Surrogate-model predictions

{"formula": "4H-SiC", "case": "Y_C substitutional defect and Al occupying one Si site side by side", "xc": "ML-HSE06", "binding energy of the complex formed via Al_Si(-1) + Y_C(-1) → Al_Si–Y_C(-2) [eV]": -0.63}
{"formula": "m-HfO2", "case": "Cu interstitial immediately neighbouring interstitial N", "xc": "ML-estimated HSE06", "binding energy of the +2 complex [eV]": 0.48}
{"formula": "diamond cubic Si", "case": "1NN complex of Pd on the Si sublattice with a single S atom replacing Si", "xc": "ML-estimated HSE06", "fixed-charge binding energy (q = +1) [eV]": 1.54}
{"formula": "hexagonal GaN", "case": "P on N's site next to Te on N's site", "xc": "ML-estimated HSE06", "equilibrium binding energy at the conduction band's bottom [eV]": 0.05}